Hf4N8Sc2Ta in I4/mmm, no. 139 was studied in ML-r²SCAN, where its predicted band gap Eg equals 0.00 eV.